1. CaTa2N4 (Cc): ML-DFT (r2SCAN) longitudinal sound speed 4.48 km/s
2. NbMn₅Mo₄ intermetallic (P4/mmm, no. 123): ML-DFT (r2SCAN) longitudinal sound speed 5.56 km/s
3. Mn5Pt (C2/m): ML-DFT (r2SCAN) longitudinal sound speed 4.60 km/s
4. Y₁₃Ir₂ intermetallic (P1̄, no. 2): ML-DFT (r2SCAN) longitudinal sound speed 3.79 km/s
5. Na4MgRh (P1): ML-DFT (r2SCAN) longitudinal sound speed 3.43 km/s
6. SrPtSnGa₂ intermetallic (I4mm, no. 107): ML-DFT (r2SCAN) longitudinal sound speed 3.74 km/s
7. SrRhIrO6 (P312): ML-DFT (r2SCAN) longitudinal sound speed 4.89 km/s
8. magnesium iron boride MgFeB₃ (Cmcm, no. 63): ML-DFT (r2SCAN) longitudinal sound speed 9.36 km/s
9. Rb₃NbTeS₃ (F4̄3m, no. 216): ML-r²SCAN+rVV10 longitudinal sound speed 2.97 km/s
10. Li₄Ca₃Bi₄ intermetallic (Immm, no. 71): ML-r²SCAN+rVV10 longitudinal sound speed 3.54 km/s
11. Pd3Ga2 (R32): ML-DFT (r2SCAN) longitudinal sound speed 4.55 km/s
12. V₅Mo₄Al intermetallic (Pmma, no. 51): ML-DFT (r2SCAN) longitudinal sound speed 6.29 km/s
13. Mg₂Nb₆GaCuRh₂ (P4/mmm, no. 123): ML-DFT (r2SCAN) longitudinal sound speed 5.30 km/s
14. silver yttrium oxide Ag₂YO₄ (Amm2, no. 38): ML-r²SCAN+U longitudinal sound speed 5.39 km/s
15. V₇GaCu₃Os₄Au (R3m, no. 160): ML-DFT (r2SCAN) longitudinal sound speed 5.39 km/s
16. lanthanum cobalt iridium boride La₂Co₂Ir₃B₄ (Pmmn, no. 59): ML-DFT (r2SCAN) longitudinal sound speed 5.43 km/s
17. scandium selenide Sc₃Se₄ (Cmmm, no. 65): ML-DFT (r2SCAN) longitudinal sound speed 5.21 km/s
18. NiMn₂GeO₆ (P6̄2m, no. 189): ML-r²SCAN+U longitudinal sound speed 7.34 km/s
19. KLa6Nb3Ag3Pd2 (P21/c): ML-DFT (r2SCAN) longitudinal sound speed 3.02 km/s
20. La₅Ir₂In intermetallic (I4/mcm, no. 140): ML-DFT (r2SCAN) longitudinal sound speed 2.88 km/s
21. Pd2SnAs (Pmmn): ML-DFT (r2SCAN) longitudinal sound speed 4.22 km/s
22. La₂GeSi (C2/m, no. 12): ML-DFT (r2SCAN) longitudinal sound speed 4.42 km/s
23. SIr₃Si₇ (R3̄c, no. 167): ML-DFT (r2SCAN) longitudinal sound speed 6.03 km/s
24. Cs₂LiHoSn₄ intermetallic (P2/c, no. 13): ML-DFT (r2SCAN) longitudinal sound speed 2.61 km/s